W(110) in contact with BaO-ended BaZrO3(001) (cubic perovskite type) by ML-r²SCAN+rVV10 with HSE06 band edges => Schottky barrier Φ_n 0.9 eV
La dissolved in Ag at 650 K by ML-r2SCAN => GB segregation free energy -0.9 eV